ML estimates for known or invented materials (not first-principles results).

Crystal & Space group & Theory & Remark & Estimated minimum direct band gap [eV] \\
\hline
CrZr31O15N33 & P1 & ML-hybrid DFT (HSE06) & - & 1.89 \\
AcNiTcO6 & P312 & ML-r2SCAN+U & - & 0.69 \\
Ca5In2S8 & P-3m1 & ML-HSE06+D3 & - & 2.37 \\
Ag2BeSiS4 & I-4 & ML-DFT (r2SCAN) & - & 2.91 \\
RaCuP2O7 & P-1 & ML-DFT (r2SCAN) & - & 1.74 \\
K2LiSbS4 & I-42m & ML-hybrid DFT (HSE06) & - & 3.40 \\
BaSr5S6 & C2/m & ML-r2SCAN+rVV10 & - & 3.09 \\
ordered Sr2Zr0.5Ti0.5O4 & Pbam & ML-DFT (r2SCAN) & - & 3.24 \\
Ag3GaZrTe4 & P-43m & ML-r2SCAN+rVV10 & - & 1.70 \\
K5Co6Pb2Cl24 & R-3 & ML-hybrid DFT (HSE06) & - & 1.25 \\
As2Mo2O9 & R-3c & ML-hybrid DFT (HSE06) & - & 3.11 \\
gittinsite (CaZrSi2O7) & - & ML-hybrid DFT (HSE06) & - & 6.67 \\
C5H4ClNO & P-3 & ML-r2SCAN+rVV10 & - & 3.43 \\
Na4CeO4 & Cm & ML-DFT (r2SCAN) & - & 2.40 \\
In4SbP3 & P-43m & ML-GW (G₀W₀@HSE06) & - & 0.91 \\
Ra2Ca2Pr2Bi10As8O35 & P-1 & ML-hybrid DFT (HSE06) & 4f levels left out & 3.74 \\
MnVPF14 & I-4 & ML-hybrid DFT (HSE06) & - & 3.27 \\
HfTaMnO6 & P1 & ML-r2SCAN+U & - & 1.46 \\
KLiBaO3 & Cmcm & ML-r2SCAN+U & - & 2.98 \\
AgGa(CN)4 & P2/c & ML-DFT (r2SCAN) & - & 4.35 \\
Ba2GeS4 & P21/m & ML-DFT (r2SCAN) & - & 2.86 \\
Co8O13 & R-3 & ML-r2SCAN+U+rVV10 & - & 1.52 \\
Ca3MoO6 & R3 & ML-r2SCAN+rVV10 & - & 3.15 \\
Rb2FeS2 & Ibam & ML-hybrid DFT (HSE06) & - & 2.72 \\
TiFe2Co3P4O18 & Pa-3 & ML-r2SCAN+U & - & 1.81 \\
La3Y13S24 & C2 & ML-DFT (r2SCAN) & - & 1.99 \\
PbGe3S4 & Pm & ML-DFT (r2SCAN) & - & 1.45 \\
Os12H24Br2FeN24O6 & P-1 & ML-r2SCAN+rVV10 & - & 0.69 \\
CsHgVSe3 & Cmcm & ML-hybrid DFT (HSE06) & - & 1.57 \\
K2MgCdHg4Te8 & P-1 & ML-r2SCAN+rVV10 & - & 1.14 \\
KBa2Al2F11 & I4/mmm & ML-hybrid DFT (HSE06) & - & 9.40 \\
BaAl4Sb2O12 & I4/m & ML-hybrid DFT (HSE06) & - & 5.46 \\